Estimates, from a fitted model

# ML-estimated elastic modulus E [GPa]; ML-estimated heat conductivity [W/(cm K)]
Hf2.9Ni2Sn0.1: 160, 0.069
Zn8Co5: 146, 0.257
NaNbCu2Te4: 24.2, 0.0191
Pt1.7Rh2.3: 295, 0.86
YMoSe: 128, 0.069
Hf0.3Nb0.7Co2: 251, 0.127
Ho3AlO (No. 221): 148, 0.174
LuV6Ga1.5Ge4.5: 224, 0.0404
Mn0.97Ni0.03: 184, 0.055
Si0.97Pb0.03: 135, 0.277
Ca3Cr6C4: 157, 0.069
TaO0.198C0.792: 422, 0.325
Hf4AgH6N3: 187, 0.131
LuMn6Ga1.12Ge4.88: 191, 0.0441
Mn4AlPt3: 179, 0.216
V0.3Ti0.7C0.88: 460, 0.261